Surrogate-model predictions

I-42d CuInSe2(101) grown on P4/nmm LaOF(101) | ML-r²SCAN+rVV10 | work per unit area to separate the interface into two free surfaces 0.46 J m-2